# Output of a DFT surrogate for possibly hypothetical materials (not simulated directly)

When ordered Mo3Ge0.75Si0.25 (space group No. 47) is calculated with ML-r2SCAN, the interband ε2 (5 eV) is 13.

We ran ML-r2SCAN on Ni6Pt5Ge (space group No. 71) and found that its interband ε2 (5 eV) is 6.0.

We ran ML-r2SCAN on Co6Zn2P (space group P-62m) and found that its interband ε2 (5 eV) is 7.0.

When Nd2Ni2SiO (space group No. 71) is calculated with ML-r2SCAN, the interband ε2 (5 eV) is 6.2.

When Zr4RhSi4 (space group No. 12) is calculated with ML-r2SCAN, the interband ε2 (5 eV) is 11.

We ran ML-r2SCAN on Cu5Al2Te2 (space group No. 64) and found that its interband ε2 (5 eV) is 7.1.

When Ba5Au6 (space group No. 71) is calculated with ML-r2SCAN, the interband ε2 (5 eV) is 5.5.

When Rh2Si3Bi (space group Pm) is calculated with ML-r2SCAN, the interband ε2 (5 eV) is 13.

When TaCoRhCu (space group No. 119) is calculated with ML-r2SCAN, the interband ε2 (5 eV) is 11.

We ran ML-r2SCAN on ScPdZn2 (space group No. 99) and found that its interband ε2 (5 eV) is 9.

We ran ML-r2SCAN on Sr6Ag2Ga (space group No. 69) and found that its interband ε2 (5 eV) is 2.9.

When Y2Ir3Al (space group P63/mmc) is calculated with ML-r2SCAN, the interband ε2 (5 eV) is 7.5.